According to ML-r²SCAN+rVV10, Ag1 Cl6 K2 Rh1 in Cmmm has a shear modulus of 11 GPa.

At the ML-DFT-HSE06 level, Al1 Li3 Mo2 O14 Sb2 in P-1 shows an electronic permittivity of 3.4.

At the ML-r²SCAN and r²SCAN+rVV10 level, Ba5 Hf4 S26 Sn4 Sr5 in R3 shows a static dielectric constant of 19.

At the ML-DFT-HSE06 level, Sr2Si12B36N in Cm shows an estimated band gap of 1.2 eV.

According to ML-DFT-r2SCAN, Be1 O5 Si1 Zr1 in P2_1/c has an electronic permittivity by r2SCAN of 3.5.

At the ML-DFT-r2SCAN level, the (201) surface of Mg35Zr8In5 in C2 shows a work function of 3.7 eV.

According to ML-DFT-r2SCAN, Mg2 Sn13 (101) in P-1 has a work function of 4.2 eV.

According to ML-r²SCAN+rVV10, amorphous Ti82Hf10Bi8 oxide (remark: a learned potential made the glass) has a formation energy of -3.2 eV/atom.

At the ML-r²SCAN+U level, O27 Ta2 Ti3 V7 Y6 in P2_1/c shows a shear modulus of 87 GPa.

At the ML-DFT-r2SCAN level, the (100) surface of Cu4TiGeO8 in F-43m shows an adsorption energy of H by r2SCAN of -1.4 eV.

According to ML-r²SCAN on a learned potential's paths, rhodium vacancy (V_Rh) diffusion in Ca1 P1 Rh1 in I4_1md (path: the easiest) has a migration barrier of 1.7 eV.

At the ML-HSE06 with spin–orbit coupling level, the In0.0625Al0.9375As0.5625P0.4375/Hg0.1875Zn0.8125S0.0625Te0.9375 interface, pseudomorphic on GaAs(110) (remark: this method failed a lab check) shows an electron barrier from the first layer into the second of 0.1 eV.